{"compound": "AuNb/amorphous ZrO2 gate stack", "method": "ML-DFT-r2SCAN", "remark": "a learned potential made the glass; this method failed a lab check", "effective work function [eV]": 4.22}
{"compound": "largely disordered HfSr on amorphous Al2O3 with 4.5 O/nm² between them", "method": "ML-DFT-r2SCAN", "remark": "a learned potential made the glass; this method failed a lab check", "effective work function [eV]": 3.08}
{"compound": "Be3Sn on amorphous ZrO2", "method": "ML-DFT-r2SCAN", "remark": "a learned potential made the glass; this method failed a lab check", "effective work function [eV]": 3.65}
{"compound": "crystalline MgInC2 on amorphous Al2O3 with 7 O/nm² between them", "method": "ML-DFT-r2SCAN", "remark": "a learned potential made the glass; this method failed a lab check", "effective work function [eV]": 4.42}
{"compound": "Nb3Si/amorphous HfSiO4 gate stack", "method": "ML-DFT-r2SCAN", "remark": "a learned potential made the glass; this method failed a lab check", "effective work function [eV]": 4.11}
{"compound": "PdMo on amorphous Al2O3", "method": "ML-DFT-r2SCAN", "remark": "a learned potential made the glass; this method failed a lab check", "effective work function [eV]": 4.53}
{"compound": "Ti3Cu on amorphous SiO2", "method": "ML-DFT-r2SCAN", "remark": "a learned potential made the glass; this method failed a lab check", "effective work function [eV]": 3.83}
{"compound": "crystalline IrW/amorphous HfO2 gate stack", "method": "ML-DFT-r2SCAN", "remark": "a learned potential made the glass; this method failed a lab check", "effective work function [eV]": 4.45}
{"compound": "NiRh/amorphous ZrO2 gate stack", "method": "ML-DFT-r2SCAN", "remark": "a learned potential made the glass; this method failed a lab check", "effective work function [eV]": 4.60}
{"compound": "Sc3Sr on amorphous ZrO2", "method": "ML-DFT-r2SCAN", "remark": "a learned potential made the glass; this method failed a lab check", "effective work function [eV]": 3.52}
{"compound": "ReZr/amorphous HfO2 gate stack, with 4.5 O/nm² at the interface", "method": "ML-DFT-r2SCAN", "remark": "a learned potential made the glass; this method failed a lab check", "effective work function [eV]": 3.67}
{"compound": "crystalline ReWN2/amorphous ZrO2 gate stack", "method": "ML-DFT-r2SCAN", "remark": "a learned potential made the glass; this method failed a lab check", "effective work function [eV]": 4.41}
{"compound": "Ti3Nb/amorphous ZrO2 gate stack", "method": "ML-DFT-r2SCAN", "remark": "a learned potential made the glass; this method failed a lab check", "effective work function [eV]": 3.78}
{"compound": "VSr on amorphous ZrO2", "method": "ML-DFT-r2SCAN", "remark": "a learned potential made the glass; this method failed a lab check", "effective work function [eV]": 3.55}
{"compound": "CoMn/amorphous SiO2 gate stack", "method": "ML-DFT-r2SCAN", "remark": "a learned potential made the glass; this method failed a lab check", "effective work function [eV]": 4.22}
{"compound": "crystalline WZrN2/amorphous SiO2 gate stack", "method": "ML-DFT-r2SCAN", "remark": "a learned potential made the glass; this method failed a lab check", "effective work function [eV]": 4.40}
{"compound": "Ta3Si/amorphous SiO2 gate stack", "method": "ML-DFT-r2SCAN", "remark": "a learned potential made the glass; this method failed a lab check", "effective work function [eV]": 4.14}
{"compound": "largely disordered Zr3Pt/amorphous ZrO2 gate stack", "method": "ML-DFT-r2SCAN", "remark": "a learned potential made the glass; this method failed a lab check", "effective work function [eV]": 3.62}
{"compound": "Au3Tl on amorphous SiO2", "method": "ML-DFT-r2SCAN", "remark": "a learned potential made the glass; this method failed a lab check", "effective work function [eV]": 4.04}
{"compound": "Re3Mo/amorphous ZrO2 gate stack", "method": "ML-DFT-r2SCAN", "remark": "a learned potential made the glass; this method failed a lab check", "effective work function [eV]": 4.16}
{"compound": "Cd3Pb/amorphous SiO2 gate stack", "method": "ML-DFT-r2SCAN", "remark": "a learned potential made the glass; this method failed a lab check", "effective work function [eV]": 3.94}
{"compound": "IrMo/amorphous Al2O3 gate stack", "method": "ML-DFT-r2SCAN", "remark": "a learned potential made the glass; this method failed a lab check", "effective work function [eV]": 4.39}
{"compound": "W3Hf on amorphous HfO2", "method": "ML-DFT-r2SCAN", "remark": "a learned potential made the glass; this method failed a lab check", "effective work function [eV]": 3.67}
{"compound": "MnTa on amorphous ZrO2", "method": "ML-DFT-r2SCAN", "remark": "a learned potential made the glass; this method failed a lab check", "effective work function [eV]": 3.99}